Machine-learning estimates for known or invented materials (not first-principles results):

When a neutral P vacancy (V_P) in orthorhombic Ba2Ti2AlP6 (C222) (P-rich regime) is calculated with ML-DFT-r2SCAN, the formation enthalpy is 0.7 eV. We ran ML-DFT-r2SCAN on a neutral N vacancy in Nb3N2 (R-3c) (N-rich) and found that its formation enthalpy is 2.6 eV. When a neutral O vacancy (V_O) in monoclinic LiBe2YO4 (Pc) (O-rich regime) is calculated with ML-DFT-r2SCAN, the formation enthalpy is 7.1 eV. We ran ML-DFT-r2SCAN on a neutral Zn vacancy (V_Zn) in trigonal La2Zn4Cr2Fe7Ir8 (P31m) (Zn-rich regime) and found that its formation enthalpy is 1.7 eV. We ran ML-DFT-r2SCAN on a neutral Ni vacancy in Sr5Rh2Ni5 (Cmcm) (Ni-rich) and found that its formation enthalpy is 0.4 eV. We ran ML-r2SCAN+rVV10 on a neutral S vacancy (V_S) in rhombohedral HgGa4As4S (R3m) (S-rich regime) and found that its formation enthalpy is 1.8 eV. We ran ML-DFT-r2SCAN on a neutral Ni vacancy (V_Ni) in cubic ZnNiBi (I-43m) (Ni-rich regime) and found that its formation enthalpy is 0.1 eV. When a neutral As vacancy in In2AsSe (R-3m) (As-rich) is calculated with ML-DFT-r2SCAN, the formation enthalpy is 1.5 eV. We ran ML-DFT-r2SCAN on a neutral Se vacancy in La6MgAl3AsSe13 (P3) (Se-rich) and found that its formation enthalpy is 3.5 eV. We ran ML-DFT-r2SCAN on a neutral Ga vacancy (V_Ga) in tetragonal AgGaSe2 (AGSe) (I-42d) (Ga-rich regime) and found that its formation enthalpy is 3.7 eV. When a neutral O vacancy (V_O) in rhombohedral Ba2La2RhN3O3 (R-3c) (O-rich regime) is calculated with ML-DFT-r2SCAN, the formation enthalpy is 5.0 eV. We ran ML-DFT-r2SCAN on a neutral Co vacancy (V_Co) in cubic TiCoNiSn (F-43m) (Co-rich regime) and found that its formation enthalpy is 0.2 eV. We ran ML-DFT-HSE06 on a neutral O vacancy (V_O) in monoclinic La2BeSiO6 (C2) (O-rich regime) and found that its formation enthalpy is 6.0 eV. When a neutral Te vacancy (V_Te) in rhombohedral Sc2In4Ge3Te8S4 (R-3m) (Te-rich regime) is calculated with ML-r2SCAN+rVV10, the formation enthalpy is 1.3 eV. When a neutral In vacancy (V_In) in rhombohedral In2Zn4N5 (R-3m) (In-rich regime) is calculated with ML-DFT-r2SCAN, the formation enthalpy is 2.2 eV. We ran ML-DFT-r2SCAN on a neutral Te vacancy (V_Te) in cubic Ag2ZrTeO6 (Fm-3m) (Te-rich regime) and found that its formation enthalpy is 9.8 eV.